These calculated values have been blurred a little, so none is exact.

Here the binding energy for neutral defects (energy cost of separating the pair) for a defect pair of an oxygen-site vacancy and an indium-site vacancy in ZnGaInO4 (P2/m, no. 10, chemically ordered alloy) (remark: the host may rearrange around v_In(0)) is given by approximate hybrid DFT (HSE06) as 4.55 eV.
We consider Ti on Al's site next to Zr on Al's site in alpha-Al2O3 (R-3c), for which the approximate hybrid DFT (HSE06) binding energy for neutral defects (energy cost of separating the pair) is 1.17 eV.
For a defect pair of scandium at the gallium position and phosphorus at the nitrogen position in wurtzite GaN (P63mc, no. 186), we find the approximate hybrid DFT (HSE06) binding energy for neutral defects (energy cost of separating the pair) to be -0.3 eV.
The approximate hybrid DFT (HSE06) number for the binding energy for neutral defects (energy cost of separating the pair) of a defect pair of an oxygen-site vacancy and an oxygen-site vacancy in baddeleyite (ZrO2) is -0.14 eV.
For a defect pair of a zirconium-site vacancy and hafnium at the zirconium position in monoclinic ZrO2 (P21/c, no. 14) (remark: the host may rearrange around Hf_Zr–v_Zr(0); Hf_Zr–v_Zr can rearrange into a lower defect; the host may rearrange around v_Zr(0); v_Zr can rearrange into a lower defect), the binding energy for neutral defects (energy cost of separating the pair) at the approximate hybrid DFT (HSE06) level of theory is about 0.31 eV.
Entry for a defect pair of phosphorus at the silicon position and boron at the silicon position in 3C-SiC: approximate hybrid DFT (HSE06) binding energy for neutral defects (energy cost of separating the pair) = about 2.5 eV.
When a defect pair of zinc at the indium position and nitrogen at the phosphorus position in ZB InP is treated with approximate hybrid DFT (HSE06), the binding energy for neutral defects (energy cost of separating the pair) is 0.14 eV.
In this work, the binding energy for neutral defects (energy cost of separating the pair) for a defect pair of a substitutional phosphorus impurity and a substitutional beryllium impurity in C (Fd-3m, no. 227) at the approximate hybrid DFT (HSE06) level is 5.60 eV.
Estimated binding energy for neutral defects (energy cost of separating the pair) for a defect pair of a hydrogen interstitial defect and boron at the carbon position in 3C-SiC (approximate hybrid DFT (HSE06)): 3.85 eV.
For a defect pair of a hydrogen interstitial defect and chlorine at the carbon position in 4H-SiC, the approximate hybrid DFT (HSE06) binding energy for neutral defects (energy cost of separating the pair) is about 3.24 eV.
We report the approximate hybrid DFT (HSE06) binding energy for neutral defects (energy cost of separating the pair) for a defect pair of oxygen at the carbon position and germanium at the silicon position in 4H-SiC as about 1.01 eV.
The entry for a defect pair of a zinc-site vacancy and sodium at the zinc position in zinc-blende ZnS (remark: the host may rearrange around Na_Zn–v_Zn(0); Na_Zn–v_Zn can rearrange into a lower defect) records the approximate hybrid DFT (HSE06) binding energy for neutral defects (energy cost of separating the pair) as 1.97 eV.
